Surrogate-model predictions for real and hypothetical materials

Calculations on amorphous (TeO2)0.837(Bi2O3)0.163 with ML-r2SCAN+rVV10 (remark: a learned potential made the glass) yield a Young's modulus of elasticity of 41.8 GPa.